Estimated by a model fitted to DFT

We ran ML-r2SCAN+rVV10 on the Li(110)/TaS$_2$(0001) interface and found that its ideal work of separation is 2.56 J m⁻².
We ran ML-r2SCAN+rVV10 on the SrGeO$_3$(10$\bar{1}$)/BiPO$_4$(10$\bar{1}$0) interface and found that its ideal work of separation is 1.16 J m⁻².
We ran ML-r2SCAN+rVV10 on I-42m Cu2CdGeTe4(001) on P4/nmm LaCuOS(001) and found that its ideal work of separation is 0.9 J m⁻².
When Sn(100) on Y2Si2O7(111) (thortveitite structure) is calculated with ML-r2SCAN+rVV10 (remark: this method failed a lab check: a work of adhesion's change between two substrates), the ideal work of separation is 0.54 J m⁻².
We ran ML-r2SCAN+rVV10 on the InN(10$\bar{1}$0)/TlCl(110) interface and found that its ideal work of separation is 0.77 J m⁻².
We ran ML-r2SCAN+rVV10 on the Fe$_3$Al(100)/Pd$_4$Se(110) interface and found that its ideal work of separation is 4.17 J m⁻².
When the NiSb(10$\bar{1}$1)/BaNb$_7$O$_9$(001) interface is calculated with ML-r2SCAN+rVV10, the ideal work of separation is 1.43 J m⁻².
We ran ML-r2SCAN+rVV10 on the CoPt(001)/ZnTe(100) interface (remark: this method failed a lab check: work of separation) and found that its ideal work of separation is 2.09 J m⁻².
We ran ML-r2SCAN+rVV10 on the Cu$_2$SnTe$_3$(101)/Al(111) interface and found that its ideal work of separation is 1.11 J m⁻².
When the Ba$_3$SiO$_5$(001)/cubic C(110) interface is calculated with ML-r2SCAN+rVV10, the ideal work of separation is 0.59 J m⁻².
We ran ML-r2SCAN+rVV10 on P63/m Nb3S4(11-20) on I41/amd Sn(100) and found that its ideal work of separation is 0.83 J m⁻².
We ran ML-r2SCAN+rVV10 on the SrMg$_2$N$_2$(0001)/PdF$_4$(100) interface and found that its ideal work of separation is 4.56 J m⁻².
We ran ML-r2SCAN+rVV10 on the ZrTe$_2$(0001)/Ta$_5$Ge$_3$(110) interface and found that its ideal work of separation is 1.47 J m⁻².
We ran ML-r2SCAN+rVV10 on the Fe(110)/GaPO$_4$(01$\bar{1}$2) (berlinite structure) interface (remark: this method failed a lab check: a work of adhesion's change between two substrates) and found that its ideal work of separation is 1.73 J m⁻².
When the TmAu(110)/Te(10$\bar{1}$0) interface is calculated with ML-r2SCAN+rVV10 (remark: this method failed a lab check: work of separation), the ideal work of separation is 1.83 J m⁻².
We ran ML-r2SCAN+rVV10 on the Tl(0001)/ThO$_2$(110) (fluorite structure) interface (remark: this method failed a lab check: a work of adhesion's change between two substrates) and found that its ideal work of separation is 0.63 J m⁻².
We ran ML-r2SCAN+rVV10 on Fm-3m LaS(100) on P4/mmm NbIr(100) and found that its ideal work of separation is 2.43 J m⁻².
We ran ML-r2SCAN+rVV10 on I4/mmm TaNi2(001) on Pa-3 PdSb2(100) and found that its ideal work of separation is 2.84 J m⁻².
When the W$_2$B(211)/Pt(110) interface is calculated with ML-r2SCAN+rVV10, the ideal work of separation is 5.36 J m⁻².
We ran ML-r2SCAN+rVV10 on the Ti$_3$SiC$_2$(0001)/TiN(100) interface and found that its ideal work of separation is 2.99 J m⁻².
We ran ML-r2SCAN+rVV10 on the hexagonal Co(0001)/ZrPtGe(001) interface and found that its ideal work of separation is 3.5 J m⁻².
We ran ML-r2SCAN+rVV10 on the CoF$_2$(101)/AgInSe$_2$(110) interface and found that its ideal work of separation is 0.48 J m⁻².
When the Zr$_2$Ni(110)/ZrB$_2$(0001) interface is calculated with ML-r2SCAN+rVV10, the ideal work of separation is 7.36 J m⁻².
When the hexagonal GaN(11$\bar{2}$0)/Ca$_3$Ti$_2$O$_7$(100) interface is calculated with ML-r2SCAN+rVV10, the ideal work of separation is 2.35 J m⁻².